Estimates, from a fitted model

Columns: ML-estimated linear thermal expansion coefficient [10⁻⁶/K]; ML-estimated bulk modulus [GPa]; ML-estimated atomic volume [Å³]; ML-estimated formation enthalpy [eV/atom]
Mg3MoN4, 8.0 120 12.77 -0.93
GdCoO3, 10.0 180 10.54 -2.59
Sr2FeVO6, 9.4 150 12.17 -2.75
Ca5PN5, 12.6 100 15.36 -1.15
NiSn4, 16.9 73 22.3 -0.16
BeBi, 12.6 53 22.0 0.14
Zr0.8Nb0.2C0.94, 7.3 230 12.75 -1.01
Na0.99Sc0.88Ni0.12O2, 13.6 110 11.59 -2.95
ErGePd, 13.3 120 18.72 -1.02
HfMnInC, 11.2 130 15.03 -0.45
ErAsO4, 5.4 140 12.83 -2.72
BeEu2O4, 8.3 150 12.32 -3.30
InFeSe3, 12.1 37 23.7 -0.51
K2Na4S3O10, 27.1 37 13.96 -2.01
Be6Si5Te16, 12.7 32 27.4 -0.33
MgSiSr, 15.4 46 25.4 -0.45